Rough figures, taken from calculations and perturbed at random.

Entry for As diffusing interstitially in InP (F-43m, zinc-blende, q = +1) (remark: The lowest form's or the saddle's largest moves, in the smaller cell and then in HSE06, add up to over 0.8 Å, so HSE06's value is less sure): approximate r2SCAN energy barrier for three-dimensional migration = 0.67 eV.
For a system consisting of N on O's site next to N on O's site in β-Ga2O3 (C2/m), the approximate HSE06 metastable donor level (+1/0) below E_c is about 2.9 eV.
The E_seg per defect for a Σ11(113) grain boundary in Mo with C in hole 2, according to approximate r2SCAN (VASP, on a learned potential's structure, grain ang: 15, mesh ang: 32, relaxed ang: 10), is about -1.81 eV.
Based on approximate r2SCAN (Ansatz, unrelaxed), the change in electron Schottky barrier height for P substituting for Si in the film (site 12, 7 Ti and 1 Si neighbors) of the amorphous Ti0.50Si0.50/Si contact (wide sample 1) is estimated at about -0.03 eV.
Approximate r2SCAN+rVV10 with HSE06 band edges | the YOBr/WSi2N4 vdW heterojunction (remark: this method failed a lab check: barrier for holes) | valence-band offset (WSi2N4 minus YOBr) | 1.99 eV
The approximate r2SCAN value of the lowest obtained energy ΔE_min at 4.71 Å defect spacing and charge -1, measured from the closest-pair configuration for a Ga–vacancy defect pair (Ga_Ge–V_Ge) in α-Ge is 0.36 eV.
Result for substitutional C on the As site at the Al0.25Ga0.75As/GaAs(001) interface (1.56 x 10^14 cm^-2), approximate r2SCAN level, partition energy E_part (in Al0.25Ga0.75As − in GaAs): 0.0 eV.
The approximate r2SCAN+rVV10 functional places the interface separation energy for the TiAl (110)/TaN (11-20) [P-62m] interface at 3.7 J m⁻².
The approximate r2SCAN (Ansatz, on a learned potential's structure, mesh ang: 32) result for the E_seg per defect of a (10-14) grain boundary in Ru, second form, with O in hole 2 and C in hole 3 and C for its tight atom is about -1.37 eV.
Next is substitutional Se on the N site at the In0.25Ga0.75N/GaN(0001) interface (2.85 x 10^14 cm^-2), where approximate HSE06 puts the ΔE_seg (GaN bulk → interface) at about -0.46 eV.
